According to ML-r2SCAN+rVV10 with HSE06 band edges, single-layer BiOBr in contact with 1T-TaSe2 (remark: this method failed a lab check) has an electron Schottky barrier of 0.17 eV.

According to ML-r2SCAN+rVV10 with HSE06 band edges, single-layer GeS in contact with Cd(0001) (remark: this method failed a lab check) has an electron Schottky barrier of 0.75 eV.

At the ML-r2SCAN+rVV10 with HSE06 band edges level, monolayer ZrNCl on Re(0001) (remark: this method failed a lab check) shows an electron Schottky barrier of 0.08 eV.

According to ML-r2SCAN+rVV10 with HSE06 band edges, monolayer α-In2Se3 (octahedral In down) on NbN(100) (remark: this method failed a lab check) has an electron Schottky barrier of -0.41 eV.

According to ML-r2SCAN+rVV10 with HSE06 band edges, single-layer GeS in contact with 1T-TaSe2 (remark: this method failed a lab check) has an electron Schottky barrier of 1.81 eV.

At the ML-r2SCAN+rVV10 with HSE06 band edges level, monolayer HfSe2 on Ti2CCl2 (remark: this method failed a lab check) shows an electron Schottky barrier of 0.25 eV.

At the ML-r2SCAN+rVV10 with HSE06 band edges level, single-layer MoTe2 in contact with Sn(100) (remark: this method failed a lab check) shows an electron Schottky barrier of 0.56 eV.

According to ML-r2SCAN+rVV10 with HSE06 band edges, single-layer GaSe in contact with Au(110) (remark: this method failed a lab check) has an electron Schottky barrier of 0.81 eV.